To the reader: each result here is what a machine-learned model estimates the named functional would give, not a calculation or measurement. Some random noise has been added.

Surrogate r2SCAN segregation energy (energy change on moving the dopant from inside the semiconductor to its most stable interface site) for a single vanadium interstitial at the junction of Ca and Si(001) (remark: an idealized interface): -1.8 eV.
Result for a single Mo interstitial sitting between the PtSi film and the SiGe(110) surface (remark: an idealized interface), surrogate r2SCAN level, dopant segregation energy (positive if the dopant prefers the semiconductor interior to every interface site): about -2.0 eV.
The surrogate r2SCAN functional places the segregation energy (minimum dopant energy over interface sites minus its energy within the semiconductor) for an extra N atom between lattice sites at the Si(001) face beneath a layer of CaBi2 (remark: an idealized interface) at -2.28 eV.
Property: solute segregation energy (energy with the dopant at its preferred interface site less that with it in the semiconductor); system: an interface between amorphous Ta0.9Nb0.1O2.5 and Si(001) containing the Sn-on-Si substitution (remark: an idealized interface; a learned potential made the glass); surrogate r2SCAN value: -0.3 eV.
Result for interstitial N where Ir meets Si(111) (remark: an idealized interface), surrogate r2SCAN level, segregation energy (negative when the best interface site is more stable than a site inside the semiconductor): -1.3 eV.
This section concerns Lu (hcp) on SiGe(110) with interstitial Au at the interface (remark: an idealized interface), whose interfacial segregation energy in surrogate r2SCAN is -3.5 eV.
With surrogate r2SCAN, the segregation energy per dopant atom for substitutional N at the interface between Zr and Si(111) (remark: an idealized interface) is -2.7 eV.
In surrogate r2SCAN, the bulk-to-interface transfer energy (dopant energy at the best interface site minus that in the semiconductor) associated with the H_i defect at the amorphous Ta0.6Si0.4O2.3/Si(001) interface (remark: an idealized interface; a learned potential made the glass) is -0.37 eV.
With surrogate r2SCAN, the segregation energy per dopant atom for one Te atom in place of a host Si atom at the ScPd2Ga (relaxed from COD 1523491)/Si(001) interface (remark: an idealized interface) is about -2.00 eV.
Method: surrogate r2SCAN; property: segregation energy (negative when the best interface site is more stable than a site inside the semiconductor); structure: the Al-on-Si substitution at the interface that Si(111) forms with WP2 (remark: an idealized interface); value: -1.70 eV.
Surrogate r2SCAN segregation energy (minimum dopant energy over interface sites minus its energy within the semiconductor) for Bi on a host lattice site at the buried interface of alpha-FeSi2 (tetragonal)-covered Si(001) (remark: an idealized interface): about -1.9 eV.
With surrogate r2SCAN, the segregation energy (final minus initial energy as the dopant leaves the semiconductor interior for the best interface site) for NbSi2 (CrSi2 type) on SiGe(001) with interstitial F at the interface (remark: an idealized interface) is about -0.91 eV.
With the surrogate r2SCAN functional, the segregation energy for the amorphous Al2Si2O7/Ge(001) heterointerface hosting Sn occupying one Ge site (remark: an idealized interface; a learned potential made the glass) works out to -0.2 eV.
